Estimated by a model fitted to DFT

ML-estimated r²SCAN+rVV10 predicts that Cu(001) on ε-TaN-structured TaN(10$\bar{1}$1) (remark: this method has passed no lab check, and failed one on pairs that react) has a work of separation of 2.85 J m⁻². ML-estimated r²SCAN+rVV10 gives tetragonal MoO$_2$(100) covered by hexagonal Ti$_3$Se$_4$(11$\bar{2}$0) a work of separation of 0.81 J m⁻². ML-estimated r²SCAN+rVV10 gives L12 ThRh$_3$(111) covered by tetragonal TiAl(101) a work of separation of 4.46 J m⁻². ML-estimated r²SCAN+rVV10 gives P63/mmc Ta3AlC2(0001) on Fm-3m PtSn2(110) a work of separation of 3.1 J m⁻². ML-estimated r²SCAN+rVV10 predicts that L12 VIr$_3$(100) covered by cubic YIr$_2$(110) has a work of separation of 5.11 J m⁻². ML-estimated r²SCAN+rVV10 gives rhombohedral LaCuO$_2$(11$\bar{2}$0) covered by cubic PbSe(100) a work of separation of 0.62 J m⁻². ML-estimated r²SCAN+rVV10 gives R-3c AlF3(10-14) on F-43m CuBr(110) a work of separation of 0.3 J m⁻². ML-estimated r²SCAN+rVV10 predicts that orthorhombic CaAg(010) covered by TiSi$_2$(111) [Fddd] has a work of separation of 1.78 J m⁻². ML-estimated r²SCAN+rVV10 gives C15 PrMg$_2$(100) covered by cubic Cu$_3$Au(100) a work of separation of 2.7 J m⁻². ML-estimated r²SCAN+rVV10 predicts that Pb(111) on N-terminated MoN(11$\bar{2}$0) (remark: this method has passed no lab check, and failed one on pairs that react) has a work of separation of 0.76 J m⁻². ML-estimated r²SCAN+rVV10 predicts that 413 MAX phase AlTi$_4$N$_3$(0001) covered by monoclinic TaTe$_2$(20$\bar{1}$) has a work of separation of 2.09 J m⁻². ML-estimated r²SCAN+rVV10 predicts that tetragonal Zr$_2$Ni(101) covered by C49 ZrSi$_2$(010) has a work of separation of 4.15 J m⁻². ML-estimated r²SCAN+rVV10 gives Ru(0001) on K-terminated KMgF$_3$(001) (remark: this method failed a lab check: a work of adhesion's change between two substrates) a work of separation of 0.36 J m⁻². ML-estimated r²SCAN+rVV10 predicts that Fd-3m TiW(100) [bcc (100)] on P42/mnm GeO2(100) (remark: this method failed a lab check: work of separation) has a work of separation of 4.12 J m⁻². ML-estimated r²SCAN+rVV10 predicts that Zr(0001) on RuO$_2$(100) (remark: this method has passed no lab check, and failed one on pairs that react) has a work of separation of 5.8 J m⁻². ML-estimated r²SCAN+rVV10 gives Fm-3m GdSb(100) on P3221 SiO2(10-11) (remark: this method failed a lab check: work of separation) a work of separation of 2.09 J m⁻². ML-estimated r²SCAN+rVV10 predicts that P2/c ZnWO4(010) on P-31m CaSb2O6(11-20) has a work of separation of 1.39 J m⁻². ML-estimated r²SCAN+rVV10 gives tetragonal FePt(001) covered by tetragonal YSi$_2$(001) a work of separation of 5.41 J m⁻². ML-estimated r²SCAN+rVV10 predicts that fcc Pd(100) covered by rhombohedral Sb(0001) has a work of separation of 2.4 J m⁻². ML-estimated r²SCAN+rVV10 predicts that monoclinic Ta$_2$Se$_3$(10$\bar{1}$) covered by tetragonal MoO$_2$(001) has a work of separation of 1.08 J m⁻². ML-estimated r²SCAN+rVV10 predicts that P4/mmm MnIr(110) on P63/mmc V2AlC(10-10) has a work of separation of 3.19 J m⁻². ML-estimated r²SCAN+rVV10 gives hexagonal SrIn$_2$P$_2$(0001) covered by fcc Co(111) (remark: this method failed a lab check: work of separation) a work of separation of 2.17 J m⁻². ML-estimated r²SCAN+rVV10 gives rhombohedral Cs$_2$O(10$\bar{1}$4) covered by hexagonal MnAs(10$\bar{1}$0) (remark: this method failed a lab check: work of separation) a work of separation of 0.55 J m⁻². ML-estimated r²SCAN+rVV10 predicts that tetragonal Cu$_2$ZnSiTe$_4$(110) covered by bcc Cr(110) (remark: this method failed a lab check: work of separation) has a work of separation of 2.03 J m⁻². ML-estimated r²SCAN+rVV10 predicts that hexagonal TlInS$_2$(0001) covered by tetragonal TaAs(001) (remark: this method failed a lab check: work of separation) has a work of separation of 0.86 J m⁻². ML-estimated r²SCAN+rVV10 predicts that PbFCl-type BaHCl(001) covered by D022 NbGa$_3$(001) (remark: this method failed a lab check: work of separation) has a work of separation of 0.47 J m⁻². ML-estimated r²SCAN+rVV10 predicts that cubic ScF$_3$(110) covered by hexagonal Zr(0001) (remark: this method failed a lab check: work of separation) has a work of separation of 1.26 J m⁻². ML-estimated r²SCAN+rVV10 predicts that orthorhombic Sr$_2$Ge(010) covered by cubic TaIr$_3$(100) (remark: this method failed a lab check: work of separation) has a work of separation of 3.12 J m⁻². ML-estimated r²SCAN+rVV10 predicts that Ce(111) on O-terminated PdCoO$_2$(0001) (remark: this method has passed no lab check, and failed one on pairs that react) has a work of separation of 5.19 J m⁻². ML-estimated r²SCAN+rVV10 gives hexagonal Co(10$\bar{1}$1) covered by α-Ga(100) a work of separation of 3.48 J m⁻². ML-estimated r²SCAN+rVV10 predicts that tetragonal MoSi$_2$(101) covered by α-MoB(001) has a work of separation of 3.62 J m⁻². ML-estimated r²SCAN+rVV10 gives C40 TaGe$_2$(10$\bar{1}$1) covered by bcc Ra(100) a work of separation of 1.81 J m⁻².